Calculated results with some random noise added

We ran approximate DFT-HSE06 on F on O's site next to Ga on Al's site in theta-Al2O3 [C2/m] and found that its E_b for E_F = E_v + E_g/2 (energy cost of separating the pair) is 0.44 eV. We ran approximate DFT-HSE06 on C on O's site next to C on Si's site in alpha-quartz SiO2 [P3221] (remark: C_O–C_Si(+4) may not be converged; the host may rearrange around C_O–C_Si(+4)) and found that its E_b for C_O^{••} + C_Si^{•} + h⁺ ⇌ (C_O–C_Si)^{••••} (energy cost of separating the pair) is 3.57 eV. When a pair made of a Ba-for-Hf substitution and the Cu interstitial (Ba_Hf–Cu_i) in monoclinic HfO2 is calculated with approximate DFT-HSE06 (remark: the host may rearrange around Ba_Hf(0)), the E_b for neutral defects (energy cost of separating the pair) is 5.29 eV. We ran approximate DFT-HSE06 on a pair made of a C vacancy and the H interstitial (V_C–H_i) in zinc blende CSi and found that its E_b for V_C^{•} + H_i′ ⇌ (V_C–H_i)^{×} (energy cost of separating the pair) is 2.05 eV. When a pair made of a Ge-for-Zr substitution and a Mg-for-Zr substitution (GeZr–MgZr) in baddeleyite (O2Zr) is calculated with approximate DFT-HSE06 (remark: the host may rearrange around Ge_Zr–Mg_Zr(0)), the charge-state transition level (0/-2) referenced to the VBM is 1.81 eV. When a pair made of a Cd-for-Ga substitution and a Mg-for-Ga substitution (CdGa–MgGa) in hexagonal GaN is calculated with approximate DFT-HSE06, the E_b for Cd_Ga^{×} + Mg_Ga′ ⇌ (Cd_Ga–Mg_Ga)′ (energy cost of separating the pair) is 0.06 eV. When a pair made of a Se-for-As substitution and a Sn-for-Ga substitution (SeAs–SnGa) in ZB AsGa is calculated with approximate DFT-HSE06, the E_b for E_F = E_v + E_g/2 (energy cost of separating the pair) is -0.35 eV. When C migration by the vacancy mechanism in Si [Fd-3m] (diamond-cubic, on Si's site, paired with a vacancy of Si, charge -1, unpaired electrons: 1) is calculated with approximate DFT-HSE06, the E_mig for 3D diffusion is 3.27 eV.